Estimates from a network trained on simulations for possibly hypothetical materials (not first-principles results).

Nb-Ni-Al compound NbNi₁₅Al₄ (P4/mmm)
functional: ML-r2SCAN
bulk modulus: 209 GPa

C₂₀H₁₄CuBi₁₀O₁₄S₄ (P-1)
functional: ML-r²SCAN+rVV10
bulk modulus: 26.8 GPa

Y₁₀Mg₇Zn₉Si₉ (yttrium magnesium zinc silicide) (I4)
functional: ML-r2SCAN
bulk modulus: 74 GPa

PbGe₂O₅ (P-1)
functional: ML-r²SCAN+rVV10
bulk modulus: 79 GPa